Machine-learning estimates, not calculations

ML-r2SCAN+rVV10 predicts that hexagonal Be(10$\bar{1}$1) with a tetragonal Pt$_3$Ge(101) overlayer has an ideal work of separation (W$_{sep}$) of 3.88 J/m2. ML-r2SCAN+rVV10 gives cubic InAs(110) with a tetragonal CrO$_2$(110) overlayer (remark: this method failed a lab check: work of separation) an ideal work of separation (W$_{sep}$) of 1.3 J/m2. ML-r2SCAN+rVV10 predicts that orthorhombic CaSO$_4$(100) with a rhombohedral KPrS$_2$(0001) overlayer has an ideal work of separation (W$_{sep}$) of 0.4 J/m2. ML-r2SCAN+rVV10 predicts that trigonal ZrSe$_2$(0001) with a scheelite-type CaWO$_4$(112) overlayer has an ideal work of separation (W$_{sep}$) of 0.29 J/m2. ML-r2SCAN+rVV10 gives cubic YB$_{12}$(111) with an orthorhombic Cu$_3$Sn(100) overlayer an ideal work of separation (W$_{sep}$) of 3.09 J/m2. ML-r2SCAN+rVV10 predicts that cubic ZnS(110) with a monoclinic Pt$_5$Se$_4$(001) overlayer (remark: this method failed a lab check: work of separation) has an ideal work of separation (W$_{sep}$) of 0.61 J/m2. ML-r2SCAN+rVV10 predicts that I4/mmm TiGa3(001) on Pm-3m NbIr3(110) has an ideal work of separation (W$_{sep}$) of 4.95 J/m2. ML-r2SCAN+rVV10 gives orthorhombic Pd$_3$Te$_2$(010) with a hexagonal Tc(10$\bar{1}$0) overlayer an ideal work of separation (W$_{sep}$) of 3.14 J/m2. ML-r2SCAN+rVV10 predicts that tetragonal TiGa$_3$(001) with a FeB-type ZrGe(110) overlayer has an ideal work of separation (W$_{sep}$) of 2.47 J/m2. ML-r2SCAN+rVV10 gives Pm-3m AuZn(110) on I4/mcm CuAl2(211) an ideal work of separation (W$_{sep}$) of 2.29 J/m2. ML-r2SCAN+rVV10 gives hexagonal MoTe$_2$(0001) with a cubic TiRu(110) overlayer (remark: this method failed a lab check: work of separation) an ideal work of separation (W$_{sep}$) of 1.71 J/m2. ML-r2SCAN+rVV10 gives cubic ZnTe(110) with a cubic TiRu(100) overlayer (remark: this method failed a lab check: work of separation) an ideal work of separation (W$_{sep}$) of 2.2 J/m2. ML-r2SCAN+rVV10 predicts that hexagonal MoN(10$\bar{1}$0) with a cubic LaPd$_3$(100) overlayer has an ideal work of separation (W$_{sep}$) of 3.07 J/m2. ML-r2SCAN+rVV10 predicts that Pnma LaCrO3(100) on Pnma GdScO3(001) has an ideal work of separation (W$_{sep}$) of 3.11 J/m2. ML-r2SCAN+rVV10 predicts that rhombohedral Bi(01$\bar{1}$2) with a MgCu2-type ZrW$_2$(111) overlayer has an ideal work of separation (W$_{sep}$) of 3.25 J/m2. ML-r2SCAN+rVV10 predicts that orthorhombic antiperovskite Ba$_3$GeO(010) with a monoclinic HgCdO$_2$(100) overlayer has an ideal work of separation (W$_{sep}$) of 1.2 J/m2. ML-r2SCAN+rVV10 gives tetragonal Pd$_4$Se(001) with a tetragonal TaAs(001) overlayer an ideal work of separation (W$_{sep}$) of 4.85 J/m2. ML-r2SCAN+rVV10 predicts that hexagonal ZnS(10$\bar{1}$0) [4H polytype] with a body-centered cubic V(111) overlayer (remark: this method failed a lab check: work of separation) has an ideal work of separation (W$_{sep}$) of 2.47 J/m2. ML-r2SCAN+rVV10 gives cubic Ba$_3$SnO(111) with a hexagonal Ti(10$\bar{1}$0) overlayer an ideal work of separation (W$_{sep}$) of 2.25 J/m2. ML-r2SCAN+rVV10 predicts that tetragonal AgLaOS(001) with a cubic ThO$_2$(111) overlayer has an ideal work of separation (W$_{sep}$) of 0.76 J/m2. ML-r2SCAN+rVV10 predicts that tetragonal Ta$_2$B(001) with a tetragonal Pd$_4$Se(001) overlayer has an ideal work of separation (W$_{sep}$) of 4.9 J/m2. ML-r2SCAN+rVV10 predicts that I-42m Cu2ZnGeS4(110) on P-3m1 Hf2N2S(01-11) has an ideal work of separation (W$_{sep}$) of 0.63 J/m2. ML-r2SCAN+rVV10 gives orthorhombic Nb$_3$B$_4$(001) with a body-centered cubic V(100) overlayer an ideal work of separation (W$_{sep}$) of 4.51 J/m2. ML-r2SCAN+rVV10 predicts that orthorhombic CdP$_2$(100) with a body-centered cubic Mo(111) overlayer (remark: this method failed a lab check: work of separation) has an ideal work of separation (W$_{sep}$) of 2.34 J/m2.